Estimates for ideal, clean interfaces

## TiO₂(101) (I4₁/amd)/hexagonal GaN(112̄0) interface
ML-estimated r²SCAN+rVV10 results
separation work: 0.94 J/m2

## C2/m Al2O3(100) on P4/nmm PbClF(001)
ML-estimated r²SCAN+rVV10 results
separation work: 0.34 J/m2

## hexagonal AuSn(101̄1)/trigonal CaO₂H₂(0001) interface
ML-estimated r²SCAN+rVV10 results
remark: this method failed a lab check: work of separation
separation work: 0.38 J/m2

## Pmmn Cu3Sn(001) on I4/mcm CoSn2(100)
ML-estimated r²SCAN+rVV10 results
separation work: 1.4 J/m2

## cubic RuAl(100)/cubic CdSe(110) interface
ML-estimated r²SCAN+rVV10 results
remark: this method failed a lab check: work of separation
separation work: 2.51 J/m2

## cubic ZrIr₃(111)/monoclinic Nb₂O₅(100) interface
ML-estimated r²SCAN+rVV10 results
remark: this method failed a lab check: work of separation
separation work: 1.99 J/m2

## orthorhombic Cu₂SnTe₃(010)/tetragonal Ti₂N(210) interface
ML-estimated r²SCAN+rVV10 results
separation work: 2.07 J/m2

## I4/mcm Zr2Si(101) on Pnma HfSi(210)
ML-estimated r²SCAN+rVV10 results
separation work: 2.97 J/m2

## P63/mcm Ta5N6(0001) on P63mc AlN(10-10)
ML-estimated r²SCAN+rVV10 results
remark: this method failed a lab check: work of separation
separation work: 2.5 J/m2

## orthorhombic BaTiO₃(010)/cubic RbAu(110) interface
ML-estimated r²SCAN+rVV10 results
separation work: 0.91 J/m2

## C2/m Ni3Sn4(100) on P-62m TaN(10-11)
ML-estimated r²SCAN+rVV10 results
separation work: 2.7 J/m2

## hexagonal Hf₅Ge₃(101̄0)/tetragonal CoPt(100) interface
ML-estimated r²SCAN+rVV10 results
separation work: 4.74 J/m2